Estimated by a model fitted to DFT

F on P's site next to La on In's site in zinc-blende InP was studied in surrogate HSE06, where its binding energy (positive if they attract) (F_P(0) + La_In(0) → F_P–La_In(0)) equals 0.9 eV.
Within surrogate HSE06, the V_Al-V_Al complex in theta-Al2O3 (C2/m) is found to have an energy lowering upon pairing, v_Al(-1) + v_Al(-1) → v_Al–v_Al(-2) of 0.5 eV.
Within ML-estimated HSE06, a nearest-neighbor pair of an extra, interstitial K atom and F on the O site in α-quartz SiO2 is found to have a binding energy evaluated at mid-gap of -0.8 eV.
A vacancy left by a missing Ge atom as a nearest neighbour of one Cr atom in an interstitial position in zinc-blende SiGe (an ordered alloy) was studied in ML-HSE06, where its pair binding energy for a Fermi level at the valence band's top equals 1.9 eV.
Be on In's site next to La on In's site in bixbyite In2O3 was studied in estimated HSE06, where its energy gain upon Be_In(-1) + La_In(0) → Be_In–La_In(-1) equals 0.39 eV.
Substitutional fluorine on the sulfur sublattice next to selenium in place of one sulfur atom in 2H-MoS2 was studied in surrogate HSE06, where its pair binding energy (F_S(+1) + Se_S(0) → F_S–Se_S(+1)) equals 0.03 eV.
Within ML-HSE06, the nearest-neighbour configuration of a single P atom replacing O and the O_i defect in m-HfO2 is found to have a pair binding energy at total charge -1 of 2.18 eV.
Nb at a site normally held by Si with one Al atom in place of a host Zr atom as its nearest neighbour in ZrSiO4 (I41/amd) was studied in estimated HSE06, where its binding energy of the complex formed via Al_Zr(+1) + Nb_Si(+1) → Al_Zr–Nb_Si(+2) equals 0.09 eV.
The C_S-H_i complex in zinc-blende ZnS was studied in estimated HSE06, where its defect-pair binding energy for C_S(-2) + H_i(+1) → C_S–H_i(-1) equals 2.84 eV.
Ga on Si's site next to interstitial Be in silicon was studied in surrogate HSE06, where its fixed-charge binding energy for Ga_Si(-1) + Be_i(0) → Ga_Si–Be_i(-1) equals 0.15 eV.
Within ML-HSE06, Si occupying one Ga site adjacent to an extra Li atom between lattice sites in wurtzite GaN (P63mc) is found to have a pair binding energy at total charge +2 of -0.5 eV.
Substitutional Ca on the Al sublattice beside a Br atom occupying a N site in wurtzite AlN was studied in surrogate HSE06, where its pair binding energy at total charge +2 equals 0.63 eV.
The Mo_Be-F_i complex in wurtzite BeO (P63mc) was studied in estimated HSE06, where its binding energy for all-neutral constituents equals 4.8 eV.
Within surrogate HSE06, a complex of Zn on the Ge sublattice and the Ga-on-O substitution at nearest-neighbour separation in α-quartz GeO2 is found to have an association energy for Ga_O(0) + Zn_Ge(-2) → Ga_O–Zn_Ge(-2) of 0.99 eV.
Be on C's site next to interstitial Cr in diamond was studied in surrogate HSE06, where its binding energy (positive if they attract) (between neutral defects) equals 7.97 eV.
Si on Ge's site next to interstitial N in germanium was studied in estimated HSE06, where its binding energy with pair and constituents neutral equals 0.49 eV.
P in place of one Si atom next to the Si vacancy in 4H-SiC (P63mc) was studied in ML-estimated HSE06, where its energy gain upon P_Si(+1) + v_Si(-1) → P_Si–v_Si(0) equals 0.66 eV.
The nearest-neighbour pair of Ti occupying one Zn site and Ag on the Zn sublattice in wurtzite ZnO (P63mc) was studied in ML-predicted HSE06, where its binding energy (positive if they attract) (Ag_Zn(0) + Ti_Zn(+2) → Ag_Zn–Ti_Zn(+2)) equals 0.29 eV.
Within estimated HSE06, the Mg_Si-Zr_Si pair in β-Si3N4 is found to have a reaction energy gain for Mg_Si(-2) + Zr_Si(0) → Mg_Si–Zr_Si(-2) of 0.06 eV.
Si on Al's site next to interstitial Mn in zinc-blende AlAs was studied in ML-estimated HSE06, where its energy lowering upon pairing, Si_Al(+1) + Mn_i(+2) → Si_Al–Mn_i(+3) equals -0.78 eV.
The B-on-La substitution as a nearest neighbour of the Ba_La substitutional defect in hexagonal La2O3 (P-3m1) was studied in ML-estimated HSE06, where its binding energy associated with B_La(-2) + Ba_La(-1) → B_La–Ba_La(-3) equals 0.13 eV.
Within ML-predicted HSE06, the As_Si-Fe_Si pair in zircon-type HfSiO4 is found to have a complex binding energy for total charge +1 of 0.08 eV.
A complex of an interstitial Cr atom and one Be atom in place of a host B atom at nearest-neighbour separation in hexagonal BN was studied in ML-predicted HSE06, where its reaction energy gain for Be_B(-1) + Cr_i(+1) → Be_B–Cr_i(0) equals 1.84 eV.
Within ML-estimated HSE06, the 1NN complex of B on the Ga sublattice with one Ag atom in place of a host Ga atom in zinc-blende GaAs (F-43m) is found to have an energy gain upon Ag_Ga(-2) + B_Ga(0) → Ag_Ga–B_Ga(-2) of 0.11 eV.
The Mo_Si-P_Si pair in sinoite (Si2N2O) was studied in ML-predicted HSE06, where its binding energy in the neutral charge state equals 1.91 eV.
A complex of Nb on the Ce site and interstitial H in fluorite CeO2 was studied in ML-HSE06, where its binding energy (Fermi level at mid-gap) equals 0.38 eV.
N occupying one O site directly beside an extra Fe atom between lattice sites in periclase (MgO) was studied in ML-HSE06, where its binding energy (positive if they attract) (Fermi level at the valence band's top) equals -0.92 eV.
Ge at a site normally held by W directly beside Re at a site normally held by W in 2H-WSe2 (P63/mmc) was studied in estimated HSE06, where its binding energy (positive if they attract) (Ge_W(-1) + Re_W(+1) → Ge_W–Re_W(0)) equals 0.36 eV.
A missing Sb atom paired with a F_i interstitial in zinc-blende GaSb was studied in ML-HSE06, where its binding energy (positive if they attract) (Fermi level at the valence band's top) equals 1.24 eV.
Within ML-estimated HSE06, the nearest-neighbour pair of I on the O sublattice and substitutional Ca on the Y site in bixbyite Y2O3 is found to have a binding energy (positive if they attract) (Ca_Y(-1) + I_O(-1) → Ca_Y–I_O(-2)) of 0.2 eV.
Within ML-estimated HSE06, a Sc_Zr substitution next to Zn replacing a Zr atom in monoclinic ZrO2 is found to have a binding energy of the pair in charge state +1 of 0.82 eV.
Within ML-estimated HSE06, the F_O-C_i complex in β-Ga2O3 (C2/m) is found to have a binding energy for all-neutral constituents of 0.35 eV.